ML estimates for known or invented materials.

* Ba2Ga3Bi3 (Pmmm, orthorhombic): ML-r2SCAN+rVV10 bulk modulus B 39 GPa
* Si (I41/amd, tetragonal), isolated Se solute atom: ML-r²SCAN enthalpy of solution from the pure element 0.4 eV
* Fe4Pt5Zn (P4/mmm), (001) surface: ML-r²SCAN r2SCAN-calculated nitrogen adsorption energy ΔE_N 0.7 eV
* Al2Zr5O13 (P2/m), (001) surface: ML-r²SCAN ionization energy 7.3 eV
* CaNi7C32O32 (R3, rhombohedral): ML-r2SCAN+rVV10 estimated bandgap energy 1.0 eV
* Ce4Zr2CCl12 (P1), (100) surface: ML-r²SCAN ionization energy 4.5 eV
* Gd3MnB7 (Cmcm), (100) surface: ML-r²SCAN work function φ 3.3 eV
* SmO2 (P42/mnm, tetragonal): ML-r²SCAN (remark: 4f levels left out) estimated bandgap energy 3.6 eV